Machine-learning estimates, not calculations

zinc-blende GaAs, substitutional Cl on the As site and the Lu-on-Ga substitution on neighbouring sites by ML-estimated HSE06 -> binding energy (positive if they attract) (Cl_As(0) + Lu_Ga(0) → Cl_As–Lu_Ga(0)) 0.59 eV
diamond-cubic Ge [Fd-3m], Ag_Ge-Ni_i complex by ML-predicted HSE06 -> binding energy (positive if they attract) (Ag_Ge(0) + Ni_i(0) → Ag_Ge–Ni_i(0)) 0.79 eV
HfO2 [Pca21], 1NN complex of an interstitial Li atom with an extra Li atom between lattice sites by surrogate HSE06 -> binding energy with the Fermi level at the conduction band's bottom 0.31 eV
zinc-blende GaSb, Ga on the Sb sublattice next to the Nb_Ga substitutional defect by ML-estimated HSE06 -> binding energy of the complex formed via Ga_Sb(-2) + Nb_Ga(0) → Ga_Sb–Nb_Ga(-2) 0.23 eV
silicon, Ag atom occupying a Si site next to an extra, interstitial Ni atom by surrogate HSE06 -> binding energy of the +1 complex 0.84 eV
wurtzite AlN, nearest-neighbor pair of Mn substituting for Al and Ca replacing an Al atom by surrogate HSE06 -> binding energy (positive if they attract) (between neutral defects) 1.13 eV
4H-SiC, interstitial N paired with substitutional Mg on the Si site at nearest-neighbour distance by ML-estimated HSE06 -> equilibrium binding energy at the valence band's top 1.56 eV
zinc-blende ZnTe, P_Te substitution beside fluorine in place of one tellurium atom by surrogate HSE06 -> binding energy (positive if they attract) (between neutral defects) 2.24 eV
crystalline InGaZnO4, with Ga and Zn ordered in rows, Ag_Zn-Zr_Zn complex by ML-estimated HSE06 -> binding energy (positive if they attract) (Ag_Zn(0) + Zr_Zn(+2) → Ag_Zn–Zr_Zn(+2)) 0.2 eV
monoclinic ZrO2, Ba_Zr-Y_Zr complex by ML-HSE06 -> binding energy in the neutral charge state 0.66 eV
corundum (Al2O3), F on O's site next to P on Al's site by ML-estimated HSE06 -> defect-pair binding energy for F_O(-1) + P_Al(-4) → F_O–P_Al(-5) 3.1 eV
cubic CeO2, P_Ce-Si_Ce complex by ML-predicted HSE06 -> binding energy when E_F lies at mid-gap 0.69 eV
zinc-blende InP, substitutional Be on the In sublattice next to substitutional C on the P sublattice by ML-estimated HSE06 -> binding energy associated with Be_In(-1) + C_P(-1) + 3 h⁺ → Be_In–C_P(+1) 0.16 eV
wurtzite ZnO [P63mc], Sn_Zn-Cr_i complex by ML-estimated HSE06 -> binding energy for E_F pinned at the valence band's top -2.3 eV
quartz-type GeO2, extra, interstitial oxygen atom beside an extra, interstitial carbon atom by ML-estimated HSE06 -> fixed-charge binding energy (q = +2) 1.58 eV
Hf0.5Zr0.5O2 in hafnia's polar orthorhombic form, with Hf and Zr in alternate (001) planes, nearest-neighbor pair of an O atom at an interstitial site and interstitial F by ML-predicted HSE06 -> fixed-charge binding energy for F_i(-1) + O_i(0) → F_i–O_i(-1) 0.42 eV
rutile SnO2, nearest-neighbor pair of Si replacing a Sn atom and substitutional N on the O sublattice by ML-HSE06 -> binding energy (positive if they attract) (N_O(+4) + Si_Sn(0) → N_O–Si_Sn(+4)) 1.57 eV
alpha-quartz SiO2 [P3221], complex of Sb in place of one Si atom and a vacancy on the O site by ML-estimated HSE06 -> binding energy (positive if they attract) (Sb_Si(+1) + v_O(+2) → Sb_Si–v_O(+3)) -1.35 eV
β-Si3N4, nearest-neighbor pair of interstitial K and Se in place of one N atom by surrogate HSE06 -> energy lowering upon pairing, Se_N(-1) + K_i(+1) → Se_N–K_i(0) 1.41 eV
CaF2 [Fm-3m], complex of La on the Ca sublattice and Al occupying one Ca site at nearest-neighbour separation by ML-HSE06 -> binding energy evaluated at the conduction band's bottom 0.56 eV
2H-MoS2 [P63/mmc], Ca occupying one Mo site directly beside As occupying one S site by estimated HSE06 -> binding energy (positive if they attract) (As_S(0) + Ca_Mo(-1) → As_S–Ca_Mo(-1)) 0.66 eV
c-BN, C on N's site next to Li on B's site by surrogate HSE06 -> binding energy (positive if they attract) (C_N(0) + Li_B(+1) → C_N–Li_B(+1)) 2.2 eV
bixbyite In2O3, complex of C replacing an O atom and a Se_O substitution by estimated HSE06 -> charge-conserving binding energy for C_O(+4) + Se_O(0) → C_O–Se_O(+4) 0.47 eV
orthorhombic Si2N2O, Sn_Si-H_i complex by ML-estimated HSE06 -> energy released by the reaction Sn_Si(0) + H_i(-1) → Sn_Si–H_i(-1) 1.4 eV